{"formula": "monoclinic TaTiPbRbS6", "sg": "P2_1/m", "xc": "ML-r²SCAN+rVV10", "remark": "without LO-TO splitting", "ω_max(Γ) [1/cm]": 416}
{"formula": "cubic MnMg3Se4", "sg": "P-43m", "xc": "ML-r²SCAN+rVV10", "shear elastic modulus [GPa]": 16.2}
{"formula": "Ba2SnO4(001)/SiSe2(010) stack", "xc": "ML-r²SCAN+rVV10", "remark": "this method failed a lab check", "W_sep [J/m^2]": 0.26}
{"formula": "orthorhombic PtTc3", "sg": "Pmm2", "xc": "ML-DFT (r2SCAN)", "predicted band gap E_g [eV]": 0.00}